Throughout this document, values are a machine-learned model's estimates of what the named functional would produce, not calculations or measurements. Some random noise has been added.

We report the ML-DFT-r2SCAN bulk-to-interface transfer energy (dopant energy at the best interface site minus that in the semiconductor) for TiB2 on Si(111) with the Zr_i defect at the interface (remark: an idealized interface) as -1.72 eV.
For the Ag (fcc)/Ge(001) heterointerface hosting an extra W atom between lattice sites (remark: an idealized interface), the ML-DFT-r2SCAN dopant segregation energy (best interface site relative to the semiconductor interior, negative if the interface is preferred) is about -2.09 eV.
The ML-DFT-r2SCAN result for the interfacial dopant segregation energy of Sn substituting for Si at the interface of TaAl3 on Si(001) (remark: an idealized interface) is 0.10 eV.
The ML-DFT-r2SCAN value of the dopant segregation energy for interstitial Au at the Cu3Se2/Si(110) interface (remark: an idealized interface) is -2.5 eV.
When a substitutional Mg atom in the interfacial region of Li/SiGe(110) (remark: an idealized interface) is treated with ML-DFT-r2SCAN, the segregation energy per atom (most stable interface position minus a position inside the semiconductor) is about -2.03 eV.
